formula & theory & remark & result \\
\hline
amorphous silicon-selenium (8 at.% Si and 92 at.% Se) & ML-HSE06 & a learned potential made the glass & estimated bandgap without tail states 2.3 eV \\
amorphous As31S69 & ML-HSE06 & a learned potential made the glass & estimated bandgap without tail states 2.8 eV \\
amorphous La/Ti-doped SiO2 (13 cation % La and 7 cation % Ti) & ML-HSE06 & a learned potential made the glass & estimated E_g (with band tails) 5.1 eV \\
amorphous Si9As15Se76 & ML-HSE06 & a learned potential made the glass & estimated bandgap without tail states 2.3 eV \\